Q: What does ML-r²SCAN+U give for BaYPa2O5 [P4/nmm] (remark: without LO-TO splitting)?
A: The top zone-centre optical mode is 573 1/cm.

Q: What does ML-r²SCAN+rVV10 with HSE06 band edges give for the Pt3Sn(111)–1L ZrS2 interface (remark: this method failed a lab check)?
A: The n-type Schottky barrier height is 0.47 eV.

Q: What does ML-r²SCAN with HSE06 band edges give for NbAl3/diamond(110) (remark: this method failed a lab check)?
A: The n-type Schottky barrier height is 4.40 eV.

Task: estimate the ML-r2SCAN result for the a-SiO2/a-HfO2 heterostructure with a ternary oxide interlayer of 50 cation% Ca and 50 cation% Mo (remark: a learned potential made the glass; this method failed a lab check; the HfO2 is largely crystalline).
Answer: threshold voltage shift ΔV_th -0.518 V